Surrogate-model predictions

Q: What does surrogate r2SCAN+rVV10 give for rhombohedral Ba2NF (10-14) covered by fluorite ThO2 (110)?
A: The interfacial work of separation is 1.33 J m⁻².

Task: estimate the surrogate r2SCAN+rVV10 result for bcc Ta (110) covered by AuCu3-type TmIn3 (100).
Answer: interfacial work of separation 3.2 J m⁻²

Q: What does surrogate r2SCAN+rVV10 give for tetragonal Si3Ge (112) [diamond structure (110)] covered by orthorhombic Pd3B (001) (remark: this method failed a lab check: work of separation)?
A: The interfacial work of separation is 3.02 J m⁻².

Task: estimate the surrogate r2SCAN+rVV10 result for rhombohedral RbHoS2 (0001) covered by rhombohedral Y2C (0001) (remark: this method failed a lab check: work of separation).
Answer: interfacial work of separation 0.21 J m⁻²

Task: estimate the surrogate r2SCAN+rVV10 result for cubic SnTe (110) covered by hexagonal V2AlC (0001) (remark: this method failed a lab check: work of separation).
Answer: interfacial work of separation 2.27 J m⁻²

Q: What does surrogate r2SCAN+rVV10 give for D022 NbGa3 (101) covered by orthorhombic CaTi2O4 (001)?
A: The interfacial work of separation is 1.53 J m⁻².

Task: estimate the surrogate r2SCAN+rVV10 result for trigonal Ti3O (10-10) covered by hexagonal Be (10-11).
Answer: interfacial work of separation 3.14 J m⁻²

Q: What does surrogate r2SCAN+rVV10 give for Ni(001) on NbSi2(11−21) (C40 structure) (remark: this method has passed no lab check, and failed one on pairs that react)?
A: The interfacial work of separation is 4.64 J m⁻².